At the ML-r2SCAN on a learned potential's paths level, migration of the zirconium interstitial in ZrIrGa2 intermetallic (P21/c, No. 14) (path: the easiest) shows a migration energy ΔE_m of 1.11 eV.
According to ML-r2SCAN on a learned potential's paths, Cs migration by the interstitial mechanism in CsBiS2 (C2/c) (charge: 2, path: the easiest) has a migration energy ΔE_m of 0.20 eV.
According to ML-HSE06 on a learned potential's paths, v_{Ca} migration in calcium fluoride CaF2 (P42/mnm, No. 136) (ion charge: 2, path: the easiest) has a migration energy ΔE_m of 1.16 eV.
According to ML-HSE06 on a learned potential's paths, v_{Li} migration in CrLiSiO4 (F222, No. 22) (ion charge: 2, path: the easiest) has a migration energy ΔE_m of 0.92 eV.
According to ML-r2SCAN on a learned potential's paths, v_{Ba} migration in barium zirconium oxide BaZr4O9 (P321, No. 150) (ion charge: 2, path: the easiest) has a migration energy ΔE_m of 1.36 eV.
According to ML-HSE06 on a learned potential's paths, v_{Zn} migration in zinc oxide Zn3O (Pm-3m, No. 221) (ion charge: 1, path: the easiest) has a migration energy ΔE_m of 0.31 eV.
At the ML-r2SCAN on a learned potential's paths level, v_{W} migration in W (Pm-3n, No. 223) (path: the easiest) shows a migration energy ΔE_m of 2.00 eV.
According to ML-HSE06 on a learned potential's paths, migration of the zinc interstitial in zinc titanium oxide Zn2Ti3O8 (P4332, No. 212) (ion charge: 2, path: the easiest) has a migration energy ΔE_m of 1.80 eV.
According to ML-r2SCAN on a learned potential's paths, migration of the chlorine interstitial in Tb5O10S2Cl3 (C2/m, No. 12) (ion charge: -1, path: the easiest) has a migration energy ΔE_m of 0.58 eV.
According to ML-r2SCAN+U on a learned potential's paths, v_{O} migration in hafnium oxide HfO2 (P21/c, No. 14) (ion charge: -2, path: the easiest) has a migration energy ΔE_m of 0.81 eV.
According to ML-r2SCAN on a learned potential's paths, migration of the nickel interstitial in Ni (path: the easiest) has a migration energy ΔE_m of 0.13 eV.
At the ML-r2SCAN+U on a learned potential's paths level, O migration by the interstitial mechanism in CoMnO2 (R-3m) (path: the easiest) shows a migration energy ΔE_m of 0.79 eV.
At the ML-r2SCAN on a learned potential's paths level, Co migration by the interstitial mechanism in CoRhO3 (R-3) (charge: 2, path: the easiest) shows a migration energy ΔE_m of 1.59 eV.
At the ML-HSE06 on a learned potential's paths level, Ag migration by the vacancy mechanism in AgSbS2 (Fd-3m) (charge: 1, path: the easiest) shows a migration energy ΔE_m of 0.31 eV.
According to ML-HSE06 on a learned potential's paths, migration of the barium interstitial in barium tungsten sulfide BaWS4 (I41/a, No. 88) (ion charge: 2, path: the easiest) has a migration energy ΔE_m of 0.55 eV.
At the ML-HSE06 on a learned potential's paths level, v_{O} migration in SrH2Te2O8 (C2/c, No. 15) (ion charge: -2, path: the easiest) shows a migration energy ΔE_m of 0.78 eV.